{"compound": "Fm-3m LaH2(110) on P-3c1 Mg4Ta2O9(0001)", "method": "ML-r²SCAN+rVV10 with HSE06 band edges", "remark": "this method failed a lab check", "barrier height ΦBp [eV]": 5.02}
{"compound": "trigonal MgI₂(0001) covered by CdI2-type PdTe₂(0001)", "method": "ML-r²SCAN+rVV10 with HSE06 band edges", "remark": "this method failed a lab check", "barrier height ΦBp [eV]": 2.11}
{"compound": "rhombohedral CsICl₂(0001) covered by rutile-type RuO₂(101), coincidence cell 2", "method": "ML-r²SCAN+rVV10 with HSE06 band edges", "remark": "this method failed a lab check", "barrier height ΦBp [eV]": 1.49}
{"compound": "hexagonal WS₂(0001) covered by orthorhombic Cu₂GeTe₃(101)", "method": "ML-r²SCAN+rVV10 with HSE06 band edges", "remark": "this method failed a lab check", "barrier height ΦBp [eV]": 0.85}
{"compound": "Fm-3m Co2FeAl(110) on Pnma GdScO3(100)", "method": "ML-r²SCAN+rVV10 with HSE06 band edges", "remark": "this method failed a lab check; 4f levels left out", "barrier height ΦBp [eV]": 3.67}
{"compound": "P-62m TaN(10-10) on P3121 Te(10-10)", "method": "ML-r²SCAN+rVV10 with HSE06 band edges", "remark": "this method failed a lab check", "barrier height ΦBp [eV]": 0.11}
{"compound": "cubic RuSi(100) covered by cubic LaPt₂(110)", "method": "ML-r²SCAN+rVV10 with HSE06 band edges", "remark": "this method failed a lab check", "barrier height ΦBp [eV]": 0.22}
{"compound": "SiC(110) [F4̄3m] covered by cubic CoSi₂(110)", "method": "ML-r²SCAN+rVV10 with HSE06 band edges", "remark": "this method failed a lab check", "barrier height ΦBp [eV]": 1.62}
{"compound": "matlockite-type BaHCl(001) covered by tetragonal Y₂BiO₂(101)", "method": "ML-r²SCAN+rVV10 with HSE06 band edges", "remark": "this method failed a lab check", "barrier height ΦBp [eV]": 3.44}
{"compound": "hexagonal AlN(101̄0) covered by hexagonal close-packed Os(101̄1)", "method": "ML-r²SCAN+rVV10 with HSE06 band edges", "remark": "this method failed a lab check", "barrier height ΦBp [eV]": 2.55}
{"compound": "orthorhombic SrBi₂Ta₂O₉(100) covered by MAX-phase Zr₂InN(0001)", "method": "ML-r²SCAN+rVV10 with HSE06 band edges", "remark": "this method failed a lab check", "barrier height ΦBp [eV]": 2.95}
{"compound": "α-GaF₃(011̄2) covered by cubic Laves phase NdMg₂(111)", "method": "ML-r²SCAN+rVV10 with HSE06 band edges", "remark": "this method failed a lab check; 4f levels left out", "barrier height ΦBp [eV]": 7.17}
{"compound": "trigonal CaMg₂As₂(101̄1) covered by cubic RuAl(110)", "method": "ML-r²SCAN+rVV10 with HSE06 band edges", "remark": "this method failed a lab check", "barrier height ΦBp [eV]": 1.13}
{"compound": "Cmcm NiB(010) on F-43m GaP(110)", "method": "ML-r²SCAN+rVV10 with HSE06 band edges", "remark": "this method failed a lab check", "barrier height ΦBp [eV]": 0.93}
{"compound": "Cmcm ScSi(001) on P42/mnm GeO2(100)", "method": "ML-r²SCAN+rVV10 with HSE06 band edges", "remark": "this method failed a lab check", "barrier height ΦBp [eV]": 3.93}
{"compound": "orthorhombic Cd₂GeAs₄(001) covered by L21 Co₂MnSn(110)", "method": "ML-r²SCAN+rVV10 with HSE06 band edges", "remark": "this method failed a lab check", "barrier height ΦBp [eV]": 0.32}